Surrogate-model predictions

According to ML-estimated HSE06, the Fe_Si-Ti_Si associate in β-Si3N4 (P63/m, #176) has a binding energy Eb for neutral pair from neutral constituents (positive if bound) of 0.23 eV.
According to surrogate r2SCAN, interstitial vanadium diffusion in SiC (F-43m, #216) (3C, neutral charge state) has a migration barrier of 2.42 eV.